- PtY4 [I4/m]: ML-r²SCAN bulk modulus K 52 GPa
- O8TlW2Y [I-4]: ML-r²SCAN bulk modulus K 85 GPa
- CuO6Ta2 [P21]: ML-r²SCAN bulk modulus K 165 GPa
- Sn4TeW3O12 [P-1]: ML-r²SCAN+rVV10 bulk modulus K 42 GPa
- AcSSb2Se2Sr4 [Ama2]: ML-r²SCAN+rVV10 bulk modulus K 43 GPa
- Ag3LiBi4Se8 [R-3m]: ML-r²SCAN+rVV10 bulk modulus K 60 GPa
- TiIn2SnO6 [Cmcm]: ML-r²SCAN+U bulk modulus K 107 GPa
- Sc2WC2Br [P63/mmc]: ML-r²SCAN bulk modulus K 137 GPa
- KS14W6Y [P-6]: ML-r²SCAN+rVV10 bulk modulus K 38 GPa
- B4Co5Mg2 [Fmmm]: ML-r²SCAN bulk modulus K 186 GPa
- Co3S8Zn [R-3]: ML-r²SCAN bulk modulus K 109 GPa
- Sc5Ti4 [Ccce]: ML-r²SCAN+rVV10 bulk modulus K 69 GPa
- ordered Rb2Ba0.5Sr0.5TaO4F [P1]: ML-r²SCAN bulk modulus K 50 GPa
- AlCuIr8Pa2 [Pmmm]: ML-r²SCAN bulk modulus K 260 GPa
- Au9B3CdInTi [Amm2]: ML-r²SCAN bulk modulus K 132 GPa
- Cs2MgTiSe4 [C2/c]: ML-r²SCAN+rVV10 bulk modulus K 20 GPa
- CaCuNiTe3 [Pc]: ML-r²SCAN bulk modulus K 41 GPa
- AgBSe2 [Cc]: ML-r²SCAN+rVV10 bulk modulus K 28 GPa
- BSe3Zr3 [Cm]: ML-r²SCAN bulk modulus K 83 GPa
- Bi2Cu2Hf [P-31m]: ML-r²SCAN bulk modulus K 55 GPa
- Hf3Li2N4 [P63/mmc]: ML-r²SCAN bulk modulus K 188 GPa
- GaMgSSb [R3m]: ML-r²SCAN+rVV10 bulk modulus K 55 GPa
- MgNb4Te3 [R3]: ML-r²SCAN bulk modulus K 89 GPa
- Mg2Rh4SnSi [P4/mmm]: ML-r²SCAN bulk modulus K 179 GPa